Estimates, from a fitted model

For each compound: ML-estimated band-gap energy [electron-volts]; ML-estimated thermal conductivity [W/(m K)]; ML-estimated highest Raman-active frequency [cm-1]
PdBi2Cs4Cl12: 1.86 0.352 327
Ca2NBr: 3.05 3.72 425
Bi6SrO8I4: 2.38 0.80 539
Cd0.31Hg0.69Se: 0.52 0.96 190
YSb2S4: 1.46 1.08 330
BaCsGdTe3: 2.38 0.83 150
Ta2Se2O9: 4.15 2.43 978
Sr2ZnAs2: 1.30 1.52 211
triclinic GdH11Br2O6 (P-1): 5.23 1.44 3098
Cs0.6Rb0.4GaS2: 3.74 1.15 415
Ba0.75Ca2.25As2: 1.76 2.16 217
HgMg0.1Be0.9Te2: 1.28 1.02 483
Zn0.8755Cd0.1545Cu1.99Sn0.99Se4: 1.01 3.04 238
BaTl2SnSe4: 1.51 0.455 226
BaHgGeS0.8Se3.2: 2.56 0.52 371
Mo3Cd2Se8: 1.02 2.76 324
Cu2Sn(AsSe3)2 (P-3): 0.99 0.97 275
orthorhombic PbAg2O3 (Cmc2_1): 1.10 1.35 561
CuGa10Cd8Rb2S25: 2.81 1.59 387
PtYCs3N20: 3.24 1.64 2053
MgLiAsO4: 5.76 4.14 905
TiCd0.9Ca0.1O3: 3.33 2.56 746
Hg0.95Sb0.05Br2: 3.24 0.444 230
Zn0.66Cd0.34S: 3.07 5.1 335